SrSn$_{2}$P$_{2}$ in #164
functional: ML-r2SCAN+rVV10
reflectance (650 nm): 39 %

AuIn$_{3}$Te$_{4}$ in #160
functional: ML-r2SCAN+rVV10
reflectance (650 nm): 32 %

Sc$_{4}$GeSe$_{3}$ in #139
functional: ML-DFT-r2SCAN
reflectance (650 nm): 32 %

Te$_{4}$Ru in #43
functional: ML-DFT-r2SCAN
reflectance (650 nm): 51 %

YCr2NiRu in P4/mmm
functional: ML-DFT-r2SCAN
reflectance (650 nm): 55 %

Zn$_{2}$NiIr in #119
functional: ML-DFT-r2SCAN
reflectance (650 nm): 60 %

Y2OsPt5 in Pbam
functional: ML-DFT-r2SCAN
reflectance (650 nm): 53 %

MgTaPt$_{2}$ in #123
functional: ML-DFT-r2SCAN
reflectance (650 nm): 63 %

Y$_{9}$Ti$_{3}$Ag$_{3}$Bi$_{4}$S$_{14}$ in #164
functional: ML-DFT-r2SCAN
reflectance (650 nm): 34 %

Zr$_{4}$MnZn$_{3}$ in #123
functional: ML-DFT-r2SCAN
reflectance (650 nm): 53 %

LaGeGa4 in Cmcm
functional: ML-DFT-r2SCAN
reflectance (650 nm): 71 %

ScIn8Ga6 in R-3
functional: ML-DFT-r2SCAN
reflectance (650 nm): 79 %